Machine-learning estimates, not calculations

formula & system & functional & remark & result \\
\hline
β-Ga2O3 & Zn substituting for Ga beside La replacing a Ga atom & ML-predicted HSE06 & shallow levels aren't counted & ε(0/-1) above the valence band maximum 1.19 eV \\
polar orthorhombic HfO2 & one Zr atom in place of a host Hf atom directly beside Li occupying one Hf site & ML-HSE06 & shallow levels aren't counted & ε(0/-1) referenced to the valence band edge 1.17 eV \\